These calculated values have been blurred a little, so none is exact

Within approximate HSE06, a F_S substitution paired with P at a S site in 2H-MoS2 (P63/mmc) (remark: F_S–P_S(-2) has its parts in two layers; at or just beyond a band edge in HSE06) is found to have a thermodynamic -1/-2 level above the valence band of 1.98 eV. The nearest-neighbour configuration of the La-on-Zr substitution and the Cl_O substitutional defect in monoclinic ZrO2 was studied in approximate HSE06, where its 0/-1 level, VBM-referenced equals 4.82 eV. Within approximate HSE06, substitutional Ti on the Al sublattice paired with a Zr_Al substitution in α-Al2O3 is found to have a transition level above valence band (-1/-2) of 7.85 eV. Within approximate HSE06, the nearest-neighbour configuration of N occupying one O site and the Si-on-Hf substitution in polar orthorhombic HfO2 (remark: N_O–Si_Hf(+4) has rearranged away from the named sites) is found to have a +4/+3 ionization level above the VBM of 1.87 eV. Ga on Sn's site next to a vacancy of O in rutile SnO2 (P42/mnm) was studied in approximate HSE06, where its transition level above valence band (+2/+1) equals -0.06 eV. Within approximate HSE06, Al substituting for Ti adjacent to Sc occupying one Ti site in tetragonal SrTiO3 (remark: sensitive to the host's soft mode; the perfect host can distort, which the reference lacks; the host may rearrange around Al_Ti–Sc_Ti(0)) is found to have a transition level above valence band (0/-2) of 0.26 eV. A nearest-neighbor pair of the gallium vacancy and substitutional hafnium on the gallium sublattice in β-Ga2O3 was studied in approximate HSE06 (remark: Hf_Ga–v_Ga can rearrange into a lower defect), where its transition level above valence band (0/-2) equals 2 eV. A N atom occupying a Ge site in diamond-cubic Ge was studied in approximate HSE06, where its +1/0 level relative to the VBM equals -0.03 eV. Within approximate HSE06, B on the Si sublattice paired with O on the N sublattice at nearest-neighbour distance in beta-Si3N4 (P63/m) is found to have a transition level above valence band (0/-2) of 4.9 eV. A nearest-neighbor pair of the Ga vacancy and In in place of one Ga atom in wurtzite GaN (P63mc) was studied in approximate HSE06 (remark: In_Ga–v_Ga can rearrange into a lower defect), where its -2/-3 thermodynamic level (from VBM) equals 2.48 eV. Within approximate HSE06, the first-neighbour pair formed by a single B atom replacing Ga and a vacancy left by a missing Ga atom in ZB GaAs (remark: B_Ga–v_Ga can rearrange into a lower defect) is found to have a E(-1/-2) − E_VBM of -0.1 eV. Within approximate HSE06, a Mo_In substitution paired with Sn on the In site in bixbyite In2O3 (Ia-3) is found to have a location of ε(+4/+3) above the valence band edge of 0.92 eV. The nearest-neighbour pair of Sn on the C sublattice and O at a site normally held by C in diamond was studied in approximate HSE06, where its transition level above valence band (+1/0) equals 1.61 eV. The Zn_Al-V_Al complex in wurtzite AlN was studied in approximate HSE06 (remark: Zn_Al–v_Al(+1) can rearrange into a lower defect; Zn_Al–v_Al can rearrange into a lower defect), where its +1/0 thermodynamic level (from VBM) equals 0.57 eV. Within approximate HSE06, B vacancy in cubic BAs (F-43m) (remark: at or just beyond a band edge in HSE06) is found to have a position of the +1/0 level above the VBM of 0.45 eV. Within approximate HSE06, Cd on In's site next to Cd on In's site in zinc-blende InP (F-43m) (remark: the host may rearrange around Cd_In–Cd_In(+1)) is found to have a transition level above valence band (+1/-1) of 0.61 eV.